Approximate values from a learned model for materials that may not exist.

HfPt3 on N-terminated diamond(110) / ML-r2SCAN with HSE06 band edges (remark: this method failed a lab check) / φBn 2.51 eV
Ni5Ga3/6H-SiC(0001) interface / ML-r2SCAN with HSE06 band edges (remark: this method failed a lab check) / φBn 1.12 eV
AuIn2 on 6H-SiC(0001) / ML-r2SCAN with HSE06 band edges (remark: this method failed a lab check) / φBn 1.12 eV
TiPt8/α-Ga2O3(0001) interface / ML-r2SCAN with HSE06 band edges (remark: this method failed a lab check) / φBn 1.02 eV